These calculated values have been blurred a little, so none is exact.

The VBO (InSe − TaBO4) that approximate r2SCAN+rVV10 with HSE06 band edges assigns to P63/mmc InSe(0001) on I41/amd TaBO4(110) is 3.64 eV.
If approximate r2SCAN+rVV10 with HSE06 band edges is used for a hexagonal ZnS(0001)A/TeO2(110) heterostructure, the resulting VBO (ZnS − TeO2) is about -0.42 eV.
The short answer is that the approximate r2SCAN+rVV10 with HSE06 band edges VBO (ZnAl2O4 − Cu2ZnGeSe4) for a ZnAl2O4(100)/Cu2ZnGeSe4(001) heterostructure is -2.68 eV.
[approximate r2SCAN+rVV10 with HSE06 band edges] The VBO (ZnF2 − CrN) for a ZnF2(101)/CrN(100) heterostructure is about -4.36 eV.
Method: approximate r2SCAN+rVV10 with HSE06 band edges; property: VBO (NdRhO3 − LuNiSb); structure: a NdRhO3(100)/LuNiSb(110) heterostructure (remark: 4f levels left out); value: about -2.04 eV.
